# Properties predicted by machine learning for known or invented materials (not calculations)

We ran ML-r²SCAN on dimagnesium diborate (P1) and found that its hole effective mass is 4.9 m₀.
We ran ML-r²SCAN+rVV10 on C12H14N4O6Be (P-1) and found that its hole effective mass is 9.2 m₀.
We ran ML-r²SCAN on CaZrV2O8 (calcium zirconium vanadium oxide) (I-4) and found that its hole effective mass is 3.3 m₀.
We ran ML-r²SCAN on Li3NbS4 (P-43m) and found that its hole effective mass is 2.36 m₀.
We ran ML-r²SCAN+rVV10 on BeCl2·4H2O (P2_1/c) and found that its hole effective mass is 8.5 m₀.
We ran ML-r²SCAN+rVV10 on H13C16NO3 (P6/mmm) and found that its hole effective mass is 5.9 m₀.
When RbLuGeSe3 (P2_1/m) is calculated with ML-r²SCAN+rVV10, the hole effective mass is 0.90 m₀.
When C12H16F4O4 (P-1) is calculated with ML-r²SCAN+rVV10, the hole effective mass is 7.6 m₀.
We ran ML-r²SCAN+U on Ba2Sr2Ni2SnPtO12 (P-3) and found that its hole effective mass is 5.7 m₀.
We ran ML-r²SCAN on Ag3(NO3)2(SCN) (P-1) and found that its hole effective mass is 3.5 m₀.
When MgMoF5 (magnesium molybdenum fluoride) (Immm) is calculated with ML-r²SCAN+U, the hole effective mass is 8.6 m₀.
We ran ML-r²SCAN on RaLa2PdO5 (radium lanthanum palladium oxide) (P4/mbm) and found that its hole effective mass is 3.6 m₀.
When Li3Sr2NbN4 (Pnnm) is calculated with ML-r²SCAN, the hole effective mass is 2.03 m₀.
When Cs3VBr6 (cesium vanadium bromide) (R-3c) is calculated with ML-r²SCAN+U+rVV10, the hole effective mass is 12.4 m₀.
We ran ML-HSE06 with spin-orbit coupling where it matters, averaged at 300 K, over all directions on Cs3HI2 (Amm2) and found that its average hole effective mass (HSE06) is 6.4 m₀.
When C6Li15LaN9O3 (Cc) is calculated with ML-r²SCAN+rVV10, the hole effective mass is 6.5 m₀.
We ran ML-r²SCAN on Zn4PdPtO8 (zinc palladium platinum oxide) (P4/ncc) and found that its hole effective mass is 2.87 m₀.
When La3ScSe6 (lanthanum scandium selenide) (Pnnm) is calculated with ML-r²SCAN+rVV10, the hole effective mass is 0.61 m₀.
When GeBiSe (C2/m) is calculated with ML-r²SCAN+rVV10, the hole effective mass is 0.33 m₀.
When Ho3ScS6 (Cmmm) is calculated with ML-r²SCAN, the hole effective mass is 0.69 m₀.
When Ba2NbO3N (Cmcm) is calculated with ML-r²SCAN, the hole effective mass is 0.52 m₀.
We ran ML-r²SCAN on Ca2AgO2Cl (R-3m) and found that its hole effective mass is 7.5 m₀.
When Sr11CaV24O72 (strontium calcium vanadium oxide) (Pm) is calculated with ML-r²SCAN, the hole effective mass is 12.8 m₀.
When Na3Br2Cl (Amm2) is calculated with ML-r²SCAN+rVV10, the hole effective mass is 2.32 m₀.